Machine-learning estimates, not calculations

crystal; functional; remark; result
body-centered cubic V(110)/cubic MgS(100) interface; ML-predicted r²SCAN+rVV10; this method failed a lab check: work of separation; interface separation energy 1.66 J/m2
orthorhombic Pd3S(001)/hexagonal Ru(0001) interface; ML-predicted r²SCAN+rVV10; -; interface separation energy 3.2 J/m2
In(101) deposited on Na2O(111); ML-predicted r²SCAN+rVV10; this method failed a lab check: a work of adhesion's change between two substrates; work of interfacial separation per unit area 0.59 J/m2
rhombohedral ZnPdF6(0001)/trigonal GaPO4(0001) interface; ML-predicted r²SCAN+rVV10; -; interface separation energy 1.92 J/m2
CsCl-type ErMg(111)/rhombohedral SrCN2(11-20) interface; ML-predicted r²SCAN+rVV10; this method failed a lab check: work of separation; interface separation energy 1.28 J/m2
hexagonal Co(10-11)/tetragonal TiAl(110) interface; ML-predicted r²SCAN+rVV10; -; interface separation energy 4.19 J/m2
trigonal Ti2O(10-10)/monoclinic MoO2(10-1) interface; ML-predicted r²SCAN+rVV10; -; interface separation energy 4.9 J/m2
P63/mmc Zn(0001) on Fd-3m HfW2(100); ML-predicted r²SCAN+rVV10; -; interface separation energy 3.57 J/m2
Cu(001) deposited on YPO4(100); ML-predicted r²SCAN+rVV10; this method failed a lab check: a work of adhesion's change between two substrates; work of interfacial separation per unit area 0.83 J/m2
cubic Ir(110)/tetragonal Mn3Ga(001) interface; ML-predicted r²SCAN+rVV10; -; interface separation energy 5.17 J/m2
CuPd(110) deposited on LaPO4(010); ML-predicted r²SCAN+rVV10; this method failed a lab check: a work of adhesion's change between two substrates; work of interfacial separation per unit area 0.74 J/m2
P6222 NbGe2(0001) on P21/c Ba2Bi2O5(10-1); ML-predicted r²SCAN+rVV10; this method failed a lab check: work of separation; interface separation energy 1.15 J/m2
orthorhombic Zr3AlN(021)/hexagonal HfB2(10-11) interface; ML-predicted r²SCAN+rVV10; -; interface separation energy 4.03 J/m2
tetragonal Cr5B3(112)/cubic YH2(111) interface; ML-predicted r²SCAN+rVV10; -; interface separation energy 2.74 J/m2
inverse perovskite Ti3AlN(100)/tetragonal Hf5Te4(110) interface; ML-predicted r²SCAN+rVV10; -; interface separation energy 1.57 J/m2
hexagonal Pd2Ge(11-21)/orthorhombic BiNbO4(010) interface; ML-predicted r²SCAN+rVV10; this method failed a lab check: work of separation; interface separation energy 0.94 J/m2
tetragonal ZrAl3(101)/tetragonal CuAl2(211) interface; ML-predicted r²SCAN+rVV10; -; interface separation energy 2.62 J/m2
TiN(001) deposited on Pb-ended PbTiO3(100); ML-predicted r²SCAN+rVV10; this method failed a lab check: a work of adhesion's change between two substrates; work of interfacial separation per unit area 0.66 J/m2
Pbcn Mo2C(101) on P4/mmm CoPt(101); ML-predicted r²SCAN+rVV10; -; interface separation energy 3.69 J/m2
cubic Mg3NF3(100)/hexagonal InN(11-20) interface; ML-predicted r²SCAN+rVV10; -; interface separation energy 1.51 J/m2
orthorhombic RuB2(110)/cubic RbF(100) interface; ML-predicted r²SCAN+rVV10; this method failed a lab check: work of separation; interface separation energy 0.69 J/m2
Fm-3m ThP(100) on Pbcm TlF(100); ML-predicted r²SCAN+rVV10; this method failed a lab check: work of separation; interface separation energy 0.55 J/m2
cubic FeRh(110)/cubic PbF2(111) interface; ML-predicted r²SCAN+rVV10; this method failed a lab check: work of separation; interface separation energy 1.08 J/m2
tetragonal FePt(001)/hexagonal Hf5Ge3(10-11) interface; ML-predicted r²SCAN+rVV10; -; interface separation energy 4.31 J/m2